These calculated values have been blurred a little, so none is exact

Task: estimate the approximate HSE06 result for the N_B-O_N pair in hexagonal BN.
Answer: E_B (neutral) 3.57 eV

Q: What does approximate HSE06 give for the La_Hf-W_Hf complex in monoclinic HfO2 (P21/c)?
A: The charge-conserving binding energy for La_Hf(-1) + W_Hf(0) → La_Hf–W_Hf(-1) is 0.01 eV.

Q: What does approximate HSE06 give for the Mg_Ti-Na_Sr pair in tetragonal SrTiO3 (I4/mcm) (remark: sensitive to the host's soft mode; the perfect host can distort, which the reference lacks; the host may rearrange around Mg_Ti–Na_Sr(0); the host may rearrange around Mg_Ti(0))?
A: The binding energy for all-neutral constituents is 0.28 eV.

Task: estimate the approximate HSE06 result for Bi at a Ge site next to P on the Ge site in diamond-cubic Ge (Fd-3m).
Answer: binding energy (positive if they attract) (between neutral defects) 0.16 eV